Estimates for ideal, clean interfaces

compound, functional, remark, work of separation W_sep [J m-2]
Hf(0001) on NiSi(111) (MnP structure), surrogate r2SCAN+rVV10, "this method has passed no lab check, and failed one on pairs that react", 4.32
P-3m1 TiS2(0001) on P63mc BeO(0001)A, surrogate r2SCAN+rVV10, -, 0.31
tetragonal Y₂BiO₂(101)/A15 Nb₃Te(100) junction, surrogate r2SCAN+rVV10, -, 2.02
P63/mmc Tl(0001) on P63mc AlN(0001)A, surrogate r2SCAN+rVV10, this method failed a lab check: work of separation, 1.49
orthorhombic ZrSi(001)/CsCl-type PrCd(100) junction, surrogate r2SCAN+rVV10, -, 2.18
P63/mmc Mg(10-10) on Pmmn Ag3Sn(100), surrogate r2SCAN+rVV10, -, 1.67
film of Al(001) on TaN-terminated TaN(0001) (ε-TaN type), surrogate r2SCAN+rVV10, "this method has passed no lab check, and failed one on pairs that react", 2.3
I4/m Ti5Te4(110) on Pm-3n Nb3Ge(100), surrogate r2SCAN+rVV10, -, 1.79
monoclinic TiO(201)/cubic ScS(100) junction, surrogate r2SCAN+rVV10, -, 1.16
P4/mmm CoPt(101) on I4/mcm Hf2Si(001), surrogate r2SCAN+rVV10, -, 4.53
β-TeO₃(0001)/rhombohedral ZnTiO₃(0001) junction, surrogate r2SCAN+rVV10, -, 2.27
film of Cu₃Au(111) on Nb-terminated aluminium diboride-type NbB₂(0001), surrogate r2SCAN+rVV10, "this method has passed no lab check, and failed one on pairs that react", 4.14
zircon-type HfSiO₄(101)/β-NaN₃(011̄2) junction, surrogate r2SCAN+rVV10, -, 1.21
P4/mmm Ba2Nb5O9(001) on P63/mmc Be(0001), surrogate r2SCAN+rVV10, -, 1.55
L12 ScRh₃(100)/hexagonal ZrNi₃(101̄0) junction, surrogate r2SCAN+rVV10, -, 4.67
L12 Ni₃Si(100)/orthorhombic TiGe₂(010) junction, surrogate r2SCAN+rVV10, -, 3.9
cubic RbF(100)/rhombohedral TlErS₂(0001) junction, surrogate r2SCAN+rVV10, -, 0.16
Pm-3n Mo3Ge(111) on P21/m TaSe3(10-1), surrogate r2SCAN+rVV10, -, 2
hexagonal AuSn(0001)/tetragonal WO₃(001) junction, surrogate r2SCAN+rVV10, this method failed a lab check: work of separation, 0.62
α-Ta(100)/hexagonal Pt₂Ge(101̄1) junction, surrogate r2SCAN+rVV10, -, 5.38
rhombohedral Sr₂NBr(0001)/PbFCl-type LaSF(001) junction, surrogate r2SCAN+rVV10, -, 0.34
hexagonal WS₂(0001)/trigonal CaMg₂Sb₂(101̄1) junction, surrogate r2SCAN+rVV10, -, 0.35
cubic ZrRu(100)/cubic ZrN(100) junction, surrogate r2SCAN+rVV10, -, 5.1
orthorhombic YSi(001)/tetragonal CrO₂(101) junction, surrogate r2SCAN+rVV10, -, 2.95
film of Ag(001) on shcherbinaite-type V₂O₅(001), surrogate r2SCAN+rVV10, this method failed a lab check: a work of adhesion's change between two substrates, 0.85
orthorhombic ZrPtGe(001)/cubic Ir(100) junction, surrogate r2SCAN+rVV10, -, 4.59
L12 VIr₃(110)/half-Heusler ThNiSn(110) junction, surrogate r2SCAN+rVV10, this method failed a lab check: work of separation, 4.11
Fm-3m YP(100) on P63/mmc MoSe2(0001), surrogate r2SCAN+rVV10, this method failed a lab check: work of separation, 0.46
CrB-type NiB(010)/β-Mo₂N(101) junction, surrogate r2SCAN+rVV10, -, 3.91
cubic ScSe(100)/hexagonal LaZn₅(0001) junction, surrogate r2SCAN+rVV10, -, 1.36
cubic LuRh₂(110)/cubic Nb₃Pt(110) junction, surrogate r2SCAN+rVV10, -, 5.47
1:2 ordered perovskite Ba₃MgNb₂O₉(101̄2)/tetragonal ZnSnAs₂(100) junction, surrogate r2SCAN+rVV10, -, 0.91